Machine-learning estimates, not calculations

Compound  Space group  Case  Method  Remark  Result
beta-Ga2O3  C2/m  O on Ga's site next to Sc on Ga's site  surrogate HSE06  shallow levels aren't counted  charge-state transition level (+1/0) referenced to the VBM 2.38 eV
ordered Hf₀.₅Zr₀.₅O₂  Pc, monoclinic  Ti incorporated on the Hf sublattice paired with Zn incorporated on the Hf sublattice, compositionally ordered alloy  ML-estimated HSE06  shallow levels aren't counted  charge-state transition level (+3/+2) referenced to the VBM 0.33 eV
alpha-Al₂O₃  -  Cu interstitial paired with the F interstitial  ML-estimated HSE06  shallow levels aren't counted  charge-state transition level (+1/0) referenced to the VBM 3.26 eV
zircon-type HfSiO₄  -  Mg incorporated on the Hf sublattice paired with Sb incorporated on the Si sublattice  ML-estimated HSE06  shallow levels aren't counted  charge-state transition level (+1/-1) referenced to the VBM 0.7 eV